Within ML-HSE06, rhombohedral Al₃Ga₉O₁₇ (R3m, #160) is found to have an estimated band gap of 3.78 eV. Within ML-r²SCAN, amorphous N₄₉Ni₃₂Ta₁₉ (remark: a learned potential made the glass) is found to have a density of 8.62 g/cm³. Within ML-HSE06, trigonal Sn₂SrTe₃SeS (P3, #143) is found to have an estimated band gap of 0.95 eV. Within ML-r²SCAN+rVV10, amorphous Al₀.₅₆Hf₀.₂₉Te₀.₁₅O₁.₇₂ (remark: a learned potential made the glass) is found to have a Young's modulus of 129 GPa. triclinic CuAgAsO₄ (P1̄, #2) was studied in ML-r²SCAN+U, where its formation energy equals -1.01 eV per atom. Bi(0001)/BaO-terminated cubic perovskite-type BaZrO₃(001) was studied in ML-r²SCAN+rVV10 with HSE06 band edges, where its electron barrier equals 2.84 eV. Within ML-HSE06, BaGa2Te4 (I422) is found to have an estimated band gap of 1.15 eV. orthorhombic AmAlRa₂O₅ (Amm2, #38) was studied in ML-TASK, where its estimated band gap equals 0.75 eV. the interface of In₀.₅Al₀.₅As₀.₉₃₇₅Sb₀.₀₆₂₅ with InAs on a (001) In₀.₉₃₇₅Al₀.₀₆₂₅P substrate was studied in ML-HSE06 + SOC (remark: this method failed a lab check), where its hole barrier from the first layer into the second equals -0.31 eV. Mo(110)/ML MoSSe (S side down) was studied in ML-r²SCAN+rVV10, where its unrelaxed work of separation equals 1.95 J/m². Cu(111)/calcite-type MgCO₃(101̄4) was studied in ML-r²SCAN+rVV10 with HSE06 band edges, where its electron barrier equals 2.80 eV. Within ML-r²SCAN+rVV10, AuIn₂(111)/ML SnSe is found to have a unrelaxed work of separation of 0.64 J/m². Within ML-r²SCAN+rVV10, Fm-3m Al(110) on I-4 BPO4(100) (remark: this method failed a lab check) is found to have a work of separation of 0.21 J/m². Within ML-r²SCAN+rVV10, amorphous Si₀.₈₈Y₀.₁₂OxNy (N/(N+O) = 0.5) (remark: a learned potential made the glass) is found to have a formation energy of -2.04 eV/atom. Within ML-HSE06 + SOC, In0.3125Ga0.6875As0.375Sb0.625/In0.4375Ga0.5625Sb on Al0.5625Ga0.4375Sb(001) (remark: this method failed a lab check) is found to have an electron barrier from the first layer into the second of 0.34 eV. Within ML-r²SCAN, zirconium in iridium at 900 K is found to have a free energy of segregation to grain boundaries of -0.73 eV. a W₃Ir electrode on HfO₂ was studied in ML-r²SCAN (remark: a learned potential made the glass), where its unrelaxed work of separation equals 3.05 J/m². tetragonal V₅B₂P (I4/mcm, #140) was studied in ML-r²SCAN, where its estimated band gap equals 0.00 eV. Within ML-r²SCAN, orthorhombic Sc₂YS₄ (Pnma, #62) is found to have an estimated band gap of 0.00 eV. Within ML-r²SCAN+U+rVV10, the (010) surface plane of orthorhombic InFeSr₂O₅ (Cmc2₁, #36) is found to have a surface energy of 1.26 J/m². Within ML-r²SCAN+rVV10, CsHg2VBr8 (P-1) is found to have a hole mass of 8.5 m_e. the interface of AlₓGa₁₋ₓAs (x = 0.375) with AlAs₁₋ₓSbₓ (x = 0.125) on a (110) InSb substrate was studied in ML-HSE06 + SOC (remark: this method failed a lab check), where its hole barrier from the first layer into the second equals 0.19 eV. Within ML-r²SCAN+U, quadruple perovskite Fe₄Cu₃ErO₁₂ (at 300 K) is found to have an isotopically pure lattice thermal conductivity of 2.41 W/(m K). Within ML-r²SCAN with HSE06 band edges, a missing Se atom in monoclinic InSe₂H (Pc, #7) (in the growth that favours it most) (remark: further charges may be stable) is found to have a formation energy with Fermi level in mid gap of 1.14 eV.